Estimates, from a fitted model

# ML-estimated formation enthalpy [eV per atom]; ML-estimated thermal conductivity λ [W m⁻¹ K⁻¹]; ML-estimated Debye θ [K]; ML-estimated bulk modulus B [GPa]
EuCd13 is -0.13 25.2 190 49.3
ytterbium disilicide is -0.55 20.5 360 84
Hg0.95Sr0.05Te is -0.23 0.81 130 43.3
H2SnO3 is -1.48 6.3 500 87
HfSn3 is -0.32 26.0 220 84
Ca3Fe2F12 is -3.42 3.33 420 59
GePtS3 is -0.47 10.2 210 30.3
Ca3PBr3 is -2.07 2.10 280 34.4
Co2C9O12 is -0.91 4.61 290 17.4
K3VSe4 is -1.14 0.87 160 17.7
trigonal Cs2Hg7 (P-3m1) is -0.25 8.2 85 17.3
CuAs2O6 is -1.29 9.4 500 122
CsAuBr4 is -0.88 0.391 97 10.7
TmGaO3 (Pnma) is -3.14 5.5 510 194
BaIn4 is -0.40 21.3 190 38.7
Rb5Zr2ZnBr3Cl12 is -2.09 0.52 170 16.5
KHg3Te2ICl2 is -0.72 0.309 110 19.3
orthorhombic Li7Si2 (Cmmm) is -0.25 3.66 510 29.2
NdLiF4 is -4.04 4.09 370 78
tin ditelluride is -0.21 1.66 150 29.0
Cd2Si is 0.02 7.4 270 63
ClFe2 is -0.46 5.5 260 49.7
Ti0.54Fe1.46O3 is -2.16 5.6 560 182
yttrium oxyhydroxide is -2.92 4.89 470 103
Gd2Ho is -0.09 7.0 180 39.0
europium oxyfluoride is -3.81 4.62 360 132
MnI4 is -0.43 0.94 120 13.1
KNdH4 is -0.52 3.14 310 28.5
Y4Ni6Sn23 is -0.39 22.3 250 77
Ni3Al4 is -0.59 73 570 141
Cu4As2H4Br4O9 is -0.95 2.16 240 29.3
stannic chloride is -1.07 1.25 130 8.1